Machine-learning estimates, not calculations

rutile TiO₂, S_O–P_Ti by ML-HSE06 (remark: shallow levels aren't counted) => charge-state transition level (+/3+) referenced to the VBM 1.58 eV
m-HfO₂, Hᵢ–Cuᵢ by ML-predicted HSE06 => complex binding energy (Cuᵢ⁻ + Hᵢ⁻ -> (Cuᵢ-Hᵢ)²⁻, energy released on pairing) 0.15 eV
cubic Ca1 F2 (Fm3̄m), Nᵢ migration, fluorite-type, 3+ charge state by ML-HSE06 => migration barrier 1.08 eV
wurtzite GaN (P6₃mc), Y_Ga–O_N by ML-HSE06 => complex binding energy (neutral pair from neutral constituents, energy released on pairing) 0.45 eV
zinc-blende SiC, Cu_C–C_Si by estimated HSE06 => complex binding energy (C_Si⁰ + Cu_C⁻ -> (C_Si-Cu_C)⁻, energy released on pairing) 2.07 eV
rhombohedral Al2 O3 (R3̄c), Crᵢ migration, corundum, neutral charge state by ML-r²SCAN => migration barrier 2.95 eV
h-BN (P63/mmc), B on N's site next to Ca on B's site by ML-HSE06 (remark: shallow levels aren't counted) => charge-state transition level (0/+) referenced to the VBM 2.15 eV
monoclinic O2 Zr1 (P2₁/c), Nbᵢ migration, monoclinic, 1+ charge state by surrogate HSE06 => migration barrier 2.68 eV
c-Si, Naᵢ–Naᵢ by ML-estimated HSE06 (remark: shallow levels aren't counted) => charge-state transition level (0/2+) referenced to the VBM 0.98 eV
cubic C (Fd3̄m), Mnᵢ–S_C by surrogate HSE06 => complex binding energy (neutral pair from neutral constituents, energy released on pairing) 3.07 eV
rutile SnO2 (P42/mnm), Al on Sn's site next to Cl on O's site by surrogate HSE06 (remark: shallow levels aren't counted) => charge-state transition level (+/3+) referenced to the VBM 0.2 eV
w-AlN, Ge_Al–Br_N by ML-predicted HSE06 => complex binding energy (Br_N²⁺ + Ge_Al⁺ -> (Br_N-Ge_Al)³⁺, energy released on pairing) -1.33 eV
α-SnO (P4/nmm), C on O's site next to interstitial Cr by ML-HSE06 => complex binding energy (C_O⁰ + Crᵢ⁺ -> (C_O-Crᵢ)⁺, energy released on pairing) 0.82 eV
diamond-cubic Ge (Fd-3m), Ga on Ge's site next to interstitial Cu by ML-HSE06 => complex binding energy (neutral pair from neutral constituents, energy released on pairing) 1.16 eV
zinc-blende InP, Si_P–Ca_In by surrogate HSE06 (remark: shallow levels aren't counted) => charge-state transition level (-/0) referenced to the VBM 0.21 eV
cubic As1 Ga1 (F4̄3m), diffusion of Ga-site Ni via Ga vacancies, zinc-blende, 2- charge state by ML-predicted r²SCAN => migration barrier 2.07 eV